Calculated results with some random noise added

Hf0.5Zr0.5O2 in hafnia's polar orthorhombic form, with Hf and Zr in alternate (001) planes, substitutional Ta on the Hf sublattice beside N replacing an O atom | approximate HSE06 (remark: the host may rearrange around N_O–Ta_Hf(+6); N_O–Ta_Hf(+6) may not be converged) | ε(+6/+4) measured down from the conduction band edge: 4.05 eV
α-Al2O3, complex of a Cl_O substitution and yttrium replacing an aluminum atom | approximate HSE06 | E_B (neutral): 0.77 eV